## Na₃BiO₃ (I4̄3m)
ML-r²SCAN results
mean electron mass: 2.8 m_e

## C₁₅H₁₁ClSb₂O₃ (P1̄)
ML-r2SCAN+rVV10 results
mean electron mass: 4.6 m_e

## C₂₀H₂₀F₄Nb₈O₁₀ (P1̄)
ML-r2SCAN+rVV10 results
mean electron mass: 10.1 m_e

## SrHfP₁₄ (Pnma)
ML-r²SCAN results
mean electron mass: 1.06 m_e

## Tl2WOF5 (I4mm)
ML-r2SCAN+U results
mean electron mass: 1.00 m_e

## GdY₂Zr₃Sb₃O₁₈ (P1̄)
ML-r²SCAN results
mean electron mass: 0.77 m_e

## KY₁₀C₄I₁₈ (P1)
ML-r2SCAN+rVV10 results
mean electron mass: 3.3 m_e

## thortveitite-type Mn₂As₂O₇
ML-r²SCAN results
mean electron mass: 0.41 m_e

## HgPdTeO6 (Cmcm)
ML-r²SCAN results
mean electron mass: 0.78 m_e

## CsLiF₂ (I4/mcm)
ML-r²SCAN results
mean electron mass: 0.50 m_e

## Li₇AmSe₆ (R3)
ML-r²SCAN results
mean electron mass: 4.6 m_e

## Cs₂PoAs₄ (C2/m)
ML-r2SCAN+rVV10 results
mean electron mass: 0.49 m_e

## Cs5BiHfO3 (I-42m)
ML-r2SCAN+rVV10 results
mean electron mass: 0.45 m_e

## Fr₂Au₂NpS₆ (P1)
ML-r²SCAN results
mean electron mass: 5.1 m_e

## CsNaHg2I6 (R-3)
ML-r2SCAN+rVV10 results
mean electron mass: 0.54 m_e

## La₃SbHO₂Cl (P1̄)
ML-r2SCAN+rVV10 results
mean electron mass: 1.49 m_e